Estimated by a model fitted to DFT

At the estimated HSE level, a La–Cu defect pair (La_Al–Cu_i) in corundum (Al2O3) shows a binding energy E_b ((La_Al–Cu_i)[3+] formed from La_Al[0] + Cu_i[3+], isolated defects minus complex) of 0.5 eV.

According to surrogate HSE, Ta_i diffusion in 4H-SiC (q=+5) has a migration barrier of 2.08 eV.

According to surrogate r²SCAN, Se_i diffusion in bixbyite Sc2O3 (q=-2) has a migration barrier of 1.82 eV.

According to ML-predicted HSE, a Cd–Cr defect pair (Cd_Zr–Cr_i) in baddeleyite (ZrO2) (remark: shallow levels aren't counted) has a triple acceptor level (2-/3-) above E_v of 5.16 eV.

At the surrogate HSE level, Na on Hf's site next to interstitial Cr in monoclinic HfO2 in P21/c shows a binding energy E_b ((Na_Hf–Cr_i)[-] formed from Na_Hf[3-] + Cr_i[2+], isolated defects minus complex) of 2.45 eV.

At the ML-HSE level, La on Ge's site next to N on O's site in rutile GeO2 in P42/mnm (remark: shallow levels aren't counted) shows a transition level (2+/0) above E_v of 1.28 eV.

At the ML-HSE level, a F–La defect pair (F_O–La_Si) in sinoite (Si2N2O) (remark: shallow levels aren't counted) shows a double donor level (2+/+) above E_v of 0.14 eV.

According to ML-predicted HSE, a Nb–Co defect pair (Nb_Si–Co_i) in diamond cubic Si in Fd-3m, cubic has a binding energy E_b (n-type limit, E_F = E_c, isolated defects minus complex) of 0.59 eV.

According to ML-estimated HSE, the P–vacancy pair moving on the O sublattice in β-Ga2O3 (q=+1) has a migration barrier of 2.46 eV.

According to ML-HSE, B migration by the interstitial mechanism in Si3N4 in P63/m (β-phase, charge +3) has a migration barrier of 0.71 eV.

According to ML-estimated HSE, a Si–Sn defect pair (Si_Al–Sn_Al) in wurtzite AlN in P63mc, hexagonal (remark: shallow levels aren't counted) has a transition level (0/2-) above E_v of 5.42 eV.

According to ML-estimated HSE, Al on Zn's site next to Hf on Zn's site in ZnTe in F-43m has a binding energy E_b (E_F = E_v + E_g/2, isolated defects minus complex) of -0.52 eV.